1. Ba2SrIrO6 (C2/m), neutral Ir vacancy, Ir-rich: ML-DFT-r2SCAN E_form 8.86 eV
2. Y5N4 (P-3m1), neutral N vacancy, N-rich: ML-DFT-r2SCAN E_form 4.44 eV
3. As3Sc3Se (I4132, cubic), neutral V_Se defect, Se-rich conditions: ML-DFT-r2SCAN E_form 4.14 eV
4. HfMnSi2 (Pbam, orthorhombic), neutral V_Hf defect, Hf-rich conditions: ML-DFT-r2SCAN E_form 3.59 eV
5. Ge4Y2Zr3 (Pnma, orthorhombic), neutral V_Zr defect, Zr-rich conditions: ML-DFT-r2SCAN E_form 2.94 eV
6. CuIn6Sc3 (P2/m, monoclinic), neutral V_Sc defect, Sc-rich conditions: ML-DFT-r2SCAN E_form 1.52 eV
7. CGa2Y4 (I4/mmm, tetragonal), neutral V_C defect, C-rich conditions: ML-DFT-r2SCAN E_form 1.05 eV
8. MgO2Rb2 (Immm, orthorhombic), neutral V_Mg defect, Mg-rich conditions: ML-DFT-r2SCAN E_form 6.66 eV
9. O8Pt6Se (R-3, rhombohedral), neutral V_O defect, O-rich conditions: ML-DFT-r2SCAN E_form 1.88 eV
10. Cr3P3Pt4Ru3Zn2 (P21/m, monoclinic), neutral V_Cr defect, Cr-rich conditions: ML-DFT-r2SCAN E_form 1.24 eV
11. Au3CaLa2 (Cmmm, orthorhombic), neutral V_Au defect, Au-rich conditions: ML-DFT-r2SCAN E_form 1.71 eV
12. AgAuS4 (P2/c, monoclinic), neutral V_S defect, S-rich conditions: ML-DFT-r2SCAN E_form 0.86 eV
13. ClLiO3S (R3, rhombohedral), neutral V_O defect, O-rich conditions: ML-r2SCAN+rVV10 E_form 2.34 eV
14. Hg5Na (P6/mmm, hexagonal), neutral V_Hg defect, Hg-rich conditions: ML-DFT-r2SCAN E_form 0.28 eV
15. Cu2MoO4 (I41/amd, tetragonal), neutral V_O defect, O-rich conditions: ML-DFT-r2SCAN E_form 4.08 eV
16. As4Ba3Cu2Zn2 (C2/m, monoclinic), neutral V_Ba defect, Ba-rich conditions: ML-DFT-r2SCAN E_form 2.96 eV
17. Li3Ni2Y3O8 (C2/m), neutral O vacancy, O-rich: ML-r2SCAN+U E_form 5.72 eV
18. AlCScZr2 (P4/mmm, tetragonal), neutral V_C defect, C-rich conditions: ML-DFT-r2SCAN E_form 2.19 eV
19. MgZn2-type BaMg2, neutral V_Ba defect, Ba-rich conditions: ML-DFT-r2SCAN E_form 1.52 eV
20. Ba6Co25S27 (P-1, triclinic), neutral V_Co defect, Co-rich conditions: ML-r2SCAN+rVV10 E_form 0.08 eV
21. CoPV (F-43m, cubic), neutral v_V defect, V-rich conditions: ML-DFT-r2SCAN E_form 0.71 eV
22. BS4Tb5 (I4/m, tetragonal), neutral V_S defect, S-rich conditions: ML-DFT-r2SCAN E_form 5.04 eV
23. Au7Hf4Mn4 (I4/mmm, tetragonal), neutral V_Mn defect, Mn-rich conditions: ML-DFT-r2SCAN E_form 0.97 eV
24. Ca2RuIrO6 (P21/c), neutral O vacancy, O-rich: ML-DFT-r2SCAN E_form 3.75 eV
25. NaScTe2 (P-3m1, trigonal), neutral V_Sc defect, Sc-rich conditions: ML-DFT-r2SCAN E_form 5.77 eV
26. GeNiO3 (Pnma, orthorhombic), neutral V_O defect, O-rich conditions: ML-DFT-r2SCAN E_form 4.40 eV
27. AlB2Fe5Zr2 (P4/mbm, tetragonal), neutral V_Al defect, Al-rich conditions: ML-DFT-r2SCAN E_form 2.89 eV
28. AlO3Sc (C2/c, monoclinic), neutral V_Al defect, Al-rich conditions: ML-DFT-r2SCAN E_form 12.25 eV
29. Ti4BSn2 (Cmcm), neutral B vacancy, B-rich: ML-DFT-r2SCAN E_form 2.30 eV
30. Hf3O6Te (Cc, monoclinic), neutral V_O defect, O-rich conditions: ML-DFT-r2SCAN E_form 5.07 eV
31. ZrS3 (P21/m), neutral Zr vacancy, Zr-rich: ML-r2SCAN+rVV10 E_form 8.25 eV
32. Ba4O4Sr (I4mm, tetragonal), neutral V_O defect, O-rich conditions: ML-DFT-r2SCAN E_form 6.37 eV